Properties predicted by machine learning.

* monoclinic Ba(BrO3)2·H2O (Cc): ML-DFT-r2SCAN stiffness coefficient c12 18 GPa
* rhombohedral tristrontium aluminate (R-3c): ML-r2SCAN+rVV10 stiffness coefficient c12 73 GPa
* cubic TiIr2Au2 (Fm-3m): ML-DFT-r2SCAN stiffness coefficient c12 188 GPa
* UPd4Ge12 (Im-3): ML-DFT-r2SCAN stiffness coefficient c12 83 GPa
* Sc4TeSe3 (I4/mmm): ML-DFT-r2SCAN stiffness coefficient c12 20 GPa
* monoclinic Zr3Sc3Ir2S4 (P2): ML-DFT-r2SCAN stiffness coefficient c12 88 GPa
* Zr2SbAsTe2 (Pmmn): ML-DFT-r2SCAN stiffness coefficient c12 45 GPa
* orthorhombic Rb2Pd3US6 (Fmmm): ML-r2SCAN+rVV10 stiffness coefficient c12 22 GPa